Machine-learning estimates, not calculations

Task: estimate the ML-estimated r2SCAN+rVV10 result for the TiSe₂(0001) [P-3m1]/Ir(100) [Fm-3m] interface.
Answer: interface separation energy 1.8 J/m²

Q: What does ML-estimated r2SCAN+rVV10 give for the TaNi₂(110) [I4/mmm]/VH₂(111) [Fm-3m] interface?
A: The interface separation energy is 3.4 J/m².

Task: estimate the ML-estimated r2SCAN+rVV10 result for the RuAl(110) [Pm-3m]/Ti₂GaC(0001) [P6₃/mmc] interface.
Answer: interface separation energy 5.1 J/m²

Q: What does ML-estimated r2SCAN+rVV10 give for Fd-3m Ti2C(100) on P42/ncm AuI(001) (remark: this method failed a lab check: work of separation)?
A: The interface separation energy is 1 J/m².

Q: What does ML-estimated r2SCAN+rVV10 give for the Ni₃S₂(21-31) [R32]/Cr(100) [Im-3m] interface?
A: The interface separation energy is 3.1 J/m².

Q: What does ML-estimated r2SCAN+rVV10 give for the YB₁₂(110) [Fm-3m]/IrO₂(100) [P4₂/mnm] interface?
A: The interface separation energy is 4.3 J/m².

Q: What does ML-estimated r2SCAN+rVV10 give for R3m NiS(10-11) on I4/mmm Ba2ZrO4(001) (remark: this method failed a lab check: work of separation)?
A: The interface separation energy is 0.6 J/m².

Task: estimate the ML-estimated r2SCAN+rVV10 result for the YCu₅(0001) [P6/mmm]/B(10-11) [R-3m] interface (remark: this method failed a lab check: work of separation).
Answer: interface separation energy 4 J/m²

Task: estimate the ML-estimated r2SCAN+rVV10 result for the LaMg₂(100) [Fd-3m]/MnAl(001) [P4/mmm] interface.
Answer: interface separation energy 2.6 J/m²

Task: estimate the ML-estimated r2SCAN+rVV10 result for the Sn(101) [I4₁/amd]/TiRu(111) [Pm-3m] interface.
Answer: interface separation energy 3.6 J/m²

Task: estimate the ML-estimated r2SCAN+rVV10 result for the Na₃Sb(0001) [P6₃/mmc]/GdGaO₃(110) [Pnma] interface.
Answer: interface separation energy 1.1 J/m²

Q: What does ML-estimated r2SCAN+rVV10 give for Fddd TiSi2(010) on Im-3m Fe(110)?
A: The interface separation energy is 3.8 J/m².

Q: What does ML-estimated r2SCAN+rVV10 give for P6422 TaSi2(10-11) on Fm-3m LaH2(111)?
A: The interface separation energy is 2.2 J/m².

Task: estimate the ML-estimated r2SCAN+rVV10 result for the NiB(010) [Cmcm]/CrB(111) [Cmcm] interface.
Answer: interface separation energy 3.1 J/m²

Q: What does ML-estimated r2SCAN+rVV10 give for P63/mmc MoSe2(0001) on R-3 CrGeTe3(0001)?
A: The interface separation energy is 0.3 J/m².

Task: estimate the ML-estimated r2SCAN+rVV10 result for the LaMg₃(111) [Fm-3m]/ZrRu(110) [Pm-3m] interface.
Answer: interface separation energy 2.6 J/m²

Q: What does ML-estimated r2SCAN+rVV10 give for the Nb₃Te₄(10-10) [P6₃/m]/Sb₂Te(0001) [P-3m1] interface?
A: The interface separation energy is 0.7 J/m².

Task: estimate the ML-estimated r2SCAN+rVV10 result for I4/mcm RbN3(001) on R-3m RbTbSe2(10-14).
Answer: interface separation energy 0.5 J/m²

Task: estimate the ML-estimated r2SCAN+rVV10 result for the Pt(100) [Fm-3m]/Ni₃Sn₄(20-1) [C2/m] interface.
Answer: interface separation energy 3.6 J/m²

Q: What does ML-estimated r2SCAN+rVV10 give for the NbRuSb(110) [F-43m]/GaS(0001) [P6₃/mmc] interface?
A: The interface separation energy is 0.7 J/m².

Task: estimate the ML-estimated r2SCAN+rVV10 result for the LaZn₅(11-21) [P6/mmm]/BaTe₂(112) [I4/mcm] interface (remark: this method failed a lab check: work of separation).
Answer: interface separation energy 1.3 J/m²

Task: estimate the ML-estimated r2SCAN+rVV10 result for the ZrTe₅(010) [Cmcm]/PtIn₂(111) [Fm-3m] interface.
Answer: interface separation energy 0.5 J/m²

Task: estimate the ML-estimated r2SCAN+rVV10 result for the NiAs(10-10) [P6₃/mmc]/ScSi(010) [Cmcm] interface.
Answer: interface separation energy 2.1 J/m²

Task: estimate the ML-estimated r2SCAN+rVV10 result for the BaPd(010) [Cmcm]/ZnTe(110) [F-43m] interface (remark: this method failed a lab check: work of separation).
Answer: interface separation energy 0.8 J/m²

Q: What does ML-estimated r2SCAN+rVV10 give for Fm-3m Ca(100) on I4/mcm CsN3(110) (remark: this method failed a lab check: work of separation)?
A: The interface separation energy is 0.2 J/m².

Q: What does ML-estimated r2SCAN+rVV10 give for P-3m1 Sc2C(01-11) on Pm-3m LaPd3(110)?
A: The interface separation energy is 2.9 J/m².

Q: What does ML-estimated r2SCAN+rVV10 give for the BaMoO₃(100) [Pm-3m]/NbC(100) [Fm-3m] interface?
A: The interface separation energy is 1.6 J/m².

Task: estimate the ML-estimated r2SCAN+rVV10 result for the KAlF₄(001) [P4/mbm]/MnF₂(100) [P4₂/mnm] interface.
Answer: interface separation energy 0.2 J/m²

Task: estimate the ML-estimated r2SCAN+rVV10 result for the Nb₃Te₄(10-10) [P6₃/m]/LaGa₂(0001) [P6/mmm] interface.
Answer: interface separation energy 1.7 J/m²

Q: What does ML-estimated r2SCAN+rVV10 give for the TiH₂(101) [I4/mmm]/Sr₂Si(100) [Pnma] interface (remark: this method failed a lab check: work of separation)?
A: The interface separation energy is 0.8 J/m².

Q: What does ML-estimated r2SCAN+rVV10 give for the YNi₂(111) [Fd-3m]/PdAs₂(111) [Pa-3] interface?
A: The interface separation energy is 3.9 J/m².

Q: What does ML-estimated r2SCAN+rVV10 give for the Pt(110) [Fm-3m]/LiZnN(110) [F-43m] interface (remark: this method failed a lab check: work of separation)?
A: The interface separation energy is 2.9 J/m².